At the ML-r²SCAN+rVV10 level, the (211) facet of intermetallic KHgZn in C2/m shows a work function of 2.8 eV.

At the ML-r2SCAN level, a-SiO₂/a-HfO₂ (oxide layer: 50% Ag + 50% W) (remark: a learned potential made the glass; this method failed a lab check; the HfO2 is largely crystalline) shows a threshold shift of -0.68 V.

According to ML-r²SCAN+rVV10 with HSE06 band edges, monolayer PtS2 on AuIn2(111) (remark: this method failed a lab check) has an electron barrier of 0.8 eV.

According to ML-r2SCAN, ScMn2Ga5 in P4/mmm has a shear modulus of 61 GPa.

According to ML-HSE06, LiAl₇O₂N₆ in P1̄ has an electronic permittivity of 3.7.

According to ML-r2SCAN, Mn₁₅Zn₄Cu₃NiRh₁₂ in P4/mmm has a bulk modulus of 158 GPa.

According to ML-HSE06+SOC, the interface of Hg₀.₅Zn₀.₀₆₂₅Cd₀.₄₃₇₅Se₀.₄₃₇₅Te₀.₅₆₂₅ with Cd₀.₁₈₇₅Zn₀.₈₁₂₅Te, pseudomorphic on CdTe(001) (remark: this method failed a lab check) has an electron barrier from the first layer into the second of 1.2 eV.

According to ML-HSE06, La₈ScGa₇W₈O₄₈ in P1̄ has an estimated band gap of 4.6 eV.

According to ML-r²SCAN on a learned potential's paths, diffusion of interstitial O in scandium oxide (Sc₃O) in R3̄c (path: the easiest) has a migration barrier of 1.7 eV.

At the ML-r2SCAN level, the neutral O vacancy in BaCrP₂O₇ in P1̄ (O-rich growth conditions) shows a formation energy of 4.4 eV.

According to ML-HSE06, the (022̄3) facet of ordered Li₃Ta₀.₅Nb₀.₅S₄ in P3̄m1 (from the bulk band edges) has an ionization energy of 6.0 eV.

At the ML-r²SCAN with HSE06 band edges level, Mg on Al's site in BaSr2AlO4F in I4/mcm (in the growth that favours it most) (remark: further charges may be stable) shows a formation energy with Fermi level in mid gap of -0.8 eV.

At the ML-r²SCAN with hybrid band edges level, amorphous Fe₀.₈Sc₀.₂O₁.₀₉N₀.₂₇/GaN (remark: a learned potential made the glass; this method failed a lab check) shows an electron barrier of 0.9 eV.

According to ML-r2SCAN, crystalline Ti₃HfC₄/amorphous Al₂O₃, with 7 O/nm² at the interface (remark: a learned potential made the glass; this method failed a lab check) has an effective work function of 4.2 eV.

At the ML-r²SCAN+rVV10 level, amorphous Si57K17Al18Ti8 oxide (remark: a learned potential made the glass) shows a density of 2.3 g/cm³.

According to ML-r²SCAN+rVV10 with HSE06 band edges, Fm-3m Ni(100) on I4/m Ba2CaWO6(101) (remark: this method failed a lab check) has an electron barrier of 1.5 eV.